{"formula": "Hf0.44Y0.33Ti0.23O1.835 glass", "xc": "ML-r2SCAN+rVV10", "remark": "a learned potential made the glass", "ρ [g/cm3]": 6.92}
{"formula": "GaHf3N", "sg": "Cmcm", "case": "neutral vacant nitrogen site, N-rich conditions", "xc": "ML-r2SCAN meta-GGA", "E_f [eV]": 4.69}
{"formula": "Ge0.54Ti0.2Nb0.18Al0.08O2.05 glass", "xc": "ML-r2SCAN meta-GGA", "remark": "a learned potential made the glass", "static relative permittivity": 10.0}
{"formula": "(100) Al8Mn4Nd surface", "sg": "I4/mmm", "xc": "ML-r2SCAN meta-GGA", "work function Φ [eV]": 4.23}
{"formula": "As17Si83 glass", "xc": "ML-r2SCAN+D3", "remark": "a learned potential made the glass", "estimated E_g (without band tails) [eV]": 1.73}
{"formula": "(112) GaKTe2 surface", "sg": "P4/mbm", "case": "from the bulk band edges", "xc": "ML-HSE06 hybrid DFT", "E_vac − E_VBM [eV]": 5.05}
{"formula": "O5Sr3Zr", "sg": "P21", "xc": "ML-r2SCAN meta-GGA", "E_form [eV atom⁻¹]": -3.27}
{"formula": "In0.1875Al0.8125As0.5P0.5/AlAs, pseudomorphic on GaAs(001)", "xc": "ML-HSE06+SOC", "remark": "this method failed a lab check", "E_c(second layer) - E_c(first layer) [eV]": 0.06}
{"formula": "Ba3O2", "sg": "I41md", "xc": "ML-r2SCAN+rVV10", "Drude plasma frequency [eV]": 1.04}
{"formula": "BaFe13Pt3ScSn", "sg": "I4mm", "xc": "ML-r2SCAN meta-GGA", "Drude plasma frequency [eV]": 3.35}
{"formula": "Fe4AgAl3", "sg": "Pmmm", "case": "(110) surface", "xc": "ML-r2SCAN meta-GGA", "work function Φ [eV]": 4.44}
{"formula": "(001) AgCuMgSe2 surface", "sg": "Pnma", "xc": "ML-r2SCAN meta-GGA", "E_vac − E_VBM [eV]": 5.02}
{"formula": "Al0.58Mg0.35P0.07O1.395 glass", "xc": "ML-r2SCAN with HSE06's shift", "remark": "a learned potential made the glass; this method failed a lab check", "estimated Tauc gap energy E_T [eV]": 5.27}
{"formula": "(111) AgAsRb2S4 surface", "sg": "Fddd", "case": "from the bulk band edges", "xc": "ML-r2SCAN meta-GGA", "E_vac − E_VBM [eV]": 4.45}
{"formula": "Hf0.54Al0.24Zr0.22O1.88 glass", "xc": "ML-r2SCAN+rVV10", "remark": "a learned potential made the glass", "modulus of elasticity [GPa]": 150}
{"formula": "Ta2C contact to SiGe(100)", "xc": "ML-r2SCAN meta-GGA", "specific interface energy γ_i [J m⁻²]": 1.34}